* LiMn2Si2Ge (P3m1): ML-r²SCAN shear modulus 56 GPa
* triclinic (O2)RhF6 (P-1): ML-r²SCAN+rVV10 shear modulus 9.1 GPa